Estimates, from a fitted model

# ML-estimated bandgap [electron volts]; ML-estimated average atomic volume [Å³]; ML-estimated formation enthalpy [eV per atom]; ML-estimated Debye temperature [K]; ML-estimated thermal conductivity λ [W/(cm K)]
Se0.95S0.05O2: 4.28 14.7 -0.8 237 0.0199
Bi0.3Sb1.7S3: 1.45 24 -0.29 209 0.0086
ordered Zn0.5Cd0.5O2C2N2: 4.76 13.6 -0.61 284 0.0237
Rb1.9K0.1TiLi2S4: 2.95 26 -1.5 228 0.0117
Cs4Nd6PbSe12: 1.92 33 -1.9 177 0.0063
Cd0.19Ca0.81O: 4.68 13.6 -2.9 538 0.059
Na3TiI3O4: 2.11 22 -1.9 211 0.0105
H4Te: 4.87 16.9 0.22 143 0.0368
In6Ag3Sn2As3S8: 1.14 25 -0.44 216 0.0080
Hf0.96Zr0.04Tl2PbS4: 1.50 25 -0.9 169 0.0060
Na8SnP4: 1.28 25 -0.52 311 0.0146
Zn(LaS2)2: 2.74 23 -2.0 282 0.0138
Pr0.04Ca0.96MnO3: 1.46 10.5 -2.6 628 0.0310
AgF0.25Cl0.75 (Fm-3m): 3.00 20 -0.72 149 0.0061
K4Zn4Si19: 1.05 21 -0.09 445 0.111
Ca5Dy6Sn3Se4S16: 2.15 24 -1.8 260 0.0121
Cu0.32Bi1.9Sb0.1Se3 (R-3m): 0.67 28 -0.32 161 0.0065
Sr2Ca2Bi0.4B3.6O10: 4.35 12.6 -3.0 432 0.0169
YHSeO (P4/nmm): 3.21 16.0 -2.2 271 0.0310
Sr2GeTe2Se2: 1.25 31 -1.3 185 0.0075
SnGa2O3F2: 3.60 12.7 -2.3 352 0.0398
Cs2PrO2.91N0.09: 3.05 23 -2.4 202 0.0095
Cs2GeI4.7Br1.3: 1.41 41 -1.1 105 0.00372
Cs4Gd2CdAg2I14: 2.83 43 -1.4 108 0.00330
Lu2CdB6O13: 5.45 9.8 -2.9 546 0.0446
In0.95Sc0.05O6SbSr2: 4.04 13.3 -2.6 459 0.0309
ZnCu2GeTe0.87Se3.13: 1.22 23 -0.40 254 0.0203
Cs2Sn0.95Te0.05Br4I2: 1.71 39 -1.3 107 0.00386
SrGe4Bi2Ir4: 0.22 19.7 -0.40 216 0.0401
LaBiAl2O6: 3.84 11.2 -3.0 491 0.0308
C16H22Cl6F2Cs2Sn: 3.97 13.6 -0.33 187 0.0133
Rb4Ta2CoPd5O18: 1.44 15.3 -1.5 277 0.0275